Estimated by a model fitted to DFT

At the ML-predicted r2SCAN+rVV10 level, Co(100) [Fm3̄m] grown on Li(100) [Im3̄m] shows a work of separation of 2.3 J/m².

At the ML-predicted r2SCAN+rVV10 level, Nb₆C₅(110) [C2/m] grown on La₂O₂S(0001) [P3̄m1] (remark: this method failed a lab check: work of separation) shows a work of separation of 1.8 J/m².

At the ML-predicted r2SCAN+rVV10 level, Cmcm Pd3S(001) on R3m MoS2(0001) (remark: this method failed a lab check: work of separation) shows a work of separation of 1 J/m².

According to ML-predicted r2SCAN+rVV10, P63/mmc Co(10-11) on C2/m SrBi2O4(100) (remark: this method failed a lab check: work of separation) has a work of separation of 0.7 J/m².

At the ML-predicted r2SCAN+rVV10 level, P4/mmm CuAu(110) on P6/mmm CoSn(20-21) shows a work of separation of 2.5 J/m².

At the ML-predicted r2SCAN+rVV10 level, a film of Ru(0001) on Li₃PO₄(010) (remark: this method failed a lab check: a work of adhesion's change between two substrates) shows a work of separation of 0.8 J/m².

At the ML-predicted r2SCAN+rVV10 level, a film of Cd(0001) on BeAl₂O₄(101) (remark: this method failed a lab check: a work of adhesion's change between two substrates) shows a work of separation of 0.7 J/m².

At the ML-predicted r2SCAN+rVV10 level, InGaP₂(100) [P4̄m2] [zincblende (110)] grown on Li₂S(110) [Fm3̄m] shows a work of separation of 1.2 J/m².

At the ML-predicted r2SCAN+rVV10 level, TmNiSb(100) [F4̄3m] grown on Cu₂O(110) [Pn3̄m] shows a work of separation of 2.4 J/m².

According to ML-predicted r2SCAN+rVV10, CsPbF₃(110) [Pm3̄m] grown on InSb(110) [F4̄3m] has a work of separation of 0.6 J/m².

According to ML-predicted r2SCAN+rVV10, a film of Ag(111) on Ta₂Si(112) (remark: this method has passed no lab check, and failed one on pairs that react) has a work of separation of 2.5 J/m².

At the ML-predicted r2SCAN+rVV10 level, MoO₂(010) [P2₁/c] grown on TaSi₂(0001) [P6₄22] shows a work of separation of 2.2 J/m².